Surrogate-model predictions for possibly hypothetical materials

* (1 1 0) Ti₉C₄O₂ surface [P1̄]: ML-r2SCAN work function 3.32 eV
* YGaB₂O₆ [R32]: ML-r2SCAN, quasi-harmonic to first order mean linear thermal expansion at 300 K by r2SCAN 4.6 10⁻⁶/K
* AlMgBaLiSe₄ [I4̄]: ML-r2SCAN electronic permittivity by r2SCAN 4.85
* Nb (110) in contact with Ta₂O₅ (100) (B-type pentoxide type): ML-r2SCAN+rVV10 with HSE06 band edges electron barrier 0.85 eV